Surrogate-model predictions

When P4/nmm LaOF(001) on P-4m2 HgCdTe2(001) [zincblende (100)] is calculated with estimated r²SCAN+rVV10, the work of separation is 0.3 J/m².

When I41/a CaZnF4(112) on I-42d CuPN2(110) is calculated with estimated r²SCAN+rVV10, the work of separation is 1.1 J/m².

When cubic GaN(100) covered by TbAsO₄(110) is calculated with estimated r²SCAN+rVV10, the work of separation is 2.1 J/m².

We ran estimated r²SCAN+rVV10 on R-3m Pt2Te3(0001) on P4/mmm CuAu(001) and found that its work of separation is 1.6 J/m².

When FeNi₃(110) covered by YPt₃(110) is calculated with estimated r²SCAN+rVV10, the work of separation is 4 J/m².

When Im-3m Cs(111) on Pnma SrCaSn(001) is calculated with estimated r²SCAN+rVV10 (remark: this method failed a lab check: work of separation), the work of separation is 0.4 J/m².

We ran estimated r²SCAN+rVV10 on NiAs(10-10) covered by FePt(100) and found that its work of separation is 2.9 J/m².

We ran estimated r²SCAN+rVV10 on I4/mmm MoSi2(110) on Pm-3n Mo3Si(111) and found that its work of separation is 4.1 J/m².

When Pnma IrSi(101) on P-4m2 InGaAs2(001) [zincblende (100)] is calculated with estimated r²SCAN+rVV10 (remark: this method failed a lab check: work of separation), the work of separation is 1.6 J/m².

We ran estimated r²SCAN+rVV10 on Si(100) covered by Cu₂ZnSnS₄(001) and found that its work of separation is 1.9 J/m².

We ran estimated r²SCAN+rVV10 on Rb₂P₃(001) covered by Na₃As(10-10) and found that its work of separation is 0.3 J/m².

When Cu₃VSe₄(100) covered by Si(100) is calculated with estimated r²SCAN+rVV10, the work of separation is 1.1 J/m².

We ran estimated r²SCAN+rVV10 on Tc(10-10) covered by LaZn(100) and found that its work of separation is 3.5 J/m².

When ZnAs₂(100) covered by Al(100) is calculated with estimated r²SCAN+rVV10 (remark: this method failed a lab check: work of separation), the work of separation is 0.9 J/m².

When cubic La(100) covered by LaSn₃(100) is calculated with estimated r²SCAN+rVV10, the work of separation is 2.3 J/m².

When PtS₂(0001) covered by ErSb(100) is calculated with estimated r²SCAN+rVV10 (remark: this method failed a lab check: work of separation), the work of separation is 0.7 J/m².

When Pm-3m LaPb3(110) on R-3m RbDyO2(10-14) is calculated with estimated r²SCAN+rVV10 (remark: this method failed a lab check: work of separation), the work of separation is 0.9 J/m².

When MgF₂(100) covered by Si₂CN₄(100) is calculated with estimated r²SCAN+rVV10, the work of separation is 1.4 J/m².

When AlP(111)A covered by BaMoO₄(001) is calculated with estimated r²SCAN+rVV10, the work of separation is 0.9 J/m².

When V₈N(110) covered by Cu(111) is calculated with estimated r²SCAN+rVV10, the work of separation is 3.7 J/m².

We ran estimated r²SCAN+rVV10 on BaBiO₃(111) covered by PdCoO₂(01-12) (remark: this method failed a lab check: work of separation) and found that its work of separation is 1.4 J/m².

We ran estimated r²SCAN+rVV10 on InGaP₂(001) [zincblende (100)] covered by SrGeTeO₆(11-20) and found that its work of separation is 1.3 J/m².

We ran estimated r²SCAN+rVV10 on CsN₃(112) covered by hexagonal MoTe₂(0001) and found that its work of separation is 0.2 J/m².

When YGa₂(10-11) covered by TiTc(100) is calculated with estimated r²SCAN+rVV10, the work of separation is 3.4 J/m².